* Ba₄RuH₁₀ [#65]: ML-r²SCAN bulk modulus 36.6 GPa